Surrogate-model predictions

1. Pb(001) on KCl(110) (rock salt structure): ML-predicted r2SCAN+rVV10 (remark: this method failed a lab check: a work of adhesion's change between two substrates) interfacial work of separation 0.28 J/m2
2. Pm-3m TaIr3(110) on P63/mmc Ru(0001): ML-predicted r2SCAN+rVV10 interfacial work of separation 4.99 J/m2
3. interface between Sb (0001) and CrB-structured TaB (101): ML-predicted r2SCAN+rVV10 (remark: this method has passed no lab check, and failed one on pairs that react) interfacial work of separation 1.55 J/m2
4. Co2Si (101)/YSi (111): ML-predicted r2SCAN+rVV10 interfacial work of separation 3.43 J/m2
5. P-43m Cu3NbSe4(110) on P42/mnm CoF2(100): ML-predicted r2SCAN+rVV10 interfacial work of separation 0.59 J/m2
6. P6/mmm MgB2(10-10) on R-3m SrNiF6(11-20): ML-predicted r2SCAN+rVV10 (remark: this method failed a lab check: work of separation) interfacial work of separation 4.14 J/m2
7. interface between La (111) and CrB-structured NbB (010): ML-predicted r2SCAN+rVV10 (remark: this method has passed no lab check, and failed one on pairs that react) interfacial work of separation 3.09 J/m2
8. Be(0001) on ZnF2(110) (rutile structure): ML-predicted r2SCAN+rVV10 (remark: this method failed a lab check: a work of adhesion's change between two substrates) interfacial work of separation 0.69 J/m2
9. LiCl (100)/rhombohedral Ga2O3 (01-12): ML-predicted r2SCAN+rVV10 interfacial work of separation 1.21 J/m2
10. Mg3Nb6O11 (11-20)/CaPtO3 (110): ML-predicted r2SCAN+rVV10 interfacial work of separation 3.92 J/m2
11. Pm-3m MgAu(110) on I4/mcm Ta2Si(211): ML-predicted r2SCAN+rVV10 interfacial work of separation 2.53 J/m2
12. Cu2SnTe3 (010)/NbRuSb (110): ML-predicted r2SCAN+rVV10 (remark: this method failed a lab check: work of separation) interfacial work of separation 2.13 J/m2
13. HoHg (110)/Zr2InN (0001): ML-predicted r2SCAN+rVV10 interfacial work of separation 2.8 J/m2
14. Hf3Ge2 (100)/HfC (100): ML-predicted r2SCAN+rVV10 interfacial work of separation 2.72 J/m2
15. I4/mcm Ba3SiO5(112) on P-62m NaO(10-10): ML-predicted r2SCAN+rVV10 interfacial work of separation 0.95 J/m2
16. NbO (110)/MgGeP2 (100): ML-predicted r2SCAN+rVV10 (remark: this method failed a lab check: work of separation) interfacial work of separation 1.9 J/m2
17. ThRh3 (100)/Cu2CdGeSe4 (001): ML-predicted r2SCAN+rVV10 (remark: this method failed a lab check: work of separation) interfacial work of separation 2.91 J/m2
18. interface between Mo (110) and scheelite-structured CaMoO4 (112): ML-predicted r2SCAN+rVV10 (remark: this method failed a lab check: a work of adhesion's change between two substrates) interfacial work of separation 1.38 J/m2
19. interface between Pb (111) and fluorite-structured CdF2 (111): ML-predicted r2SCAN+rVV10 (remark: this method failed a lab check: a work of adhesion's change between two substrates) interfacial work of separation 0.57 J/m2
20. HoTe (100)/Ta2AlC (0001): ML-predicted r2SCAN+rVV10 interfacial work of separation 2.29 J/m2
21. P63/mmc Ti3SiC2(0001) on Cmcm CaPtO3(110): ML-predicted r2SCAN+rVV10 (remark: this method failed a lab check: work of separation) interfacial work of separation 7.3 J/m2
22. Fm-3m Co2MnSi(111) on P6422 TaSi2(0001): ML-predicted r2SCAN+rVV10 interfacial work of separation 4.46 J/m2
23. Cu2SnTe3 (121)/TaO2 (101): ML-predicted r2SCAN+rVV10 interfacial work of separation 1.17 J/m2
24. Nb21S8 (110)/YCu5 (10-10): ML-predicted r2SCAN+rVV10 interfacial work of separation 3.41 J/m2